Estimated by a model fitted to DFT

Fm-3m AgBr(110) on top of R3c BiFeO3(11-20)
functional: ML-predicted r2SCAN+rVV10
interfacial work of separation: 1.02 J/m²

In(101) on Nb2O5(110) (B-type pentoxide structure)
functional: ML-predicted r2SCAN+rVV10
remark: this method failed a lab check: a work of adhesion's change between two substrates
interfacial work of separation: 0.8 J/m²

Pm-3n V3Ge(100) on P42/mnm CoF2(100)
functional: ML-predicted r2SCAN+rVV10
remark: this method failed a lab check: work of separation
interfacial work of separation: 1.92 J/m²

P6_3/mmc Tm(10-10) on top of Pm-3m VIr3(111)
functional: ML-predicted r2SCAN+rVV10
interfacial work of separation: 4.21 J/m²